Estimates, from a fitted model

Columns: ML-estimated band gap energy [eV]; ML-estimated rigidity [GPa]
CaS0.97O0.03: 4.55 42.9
Nb2Rb3AsS11: 2.04 10.8
Cu1.222Ga5.187Al0.7Se6.891: 1.89 24.7
Co5Te2O9: 2.77 44.7
Mg0.7Ni0.3O: 4.38 114
Ca2NaCu3O6: 1.29 47.4
VEuSi2O8: 2.99 55
CsNb3As3S14.92Se0.08: 1.71 12.3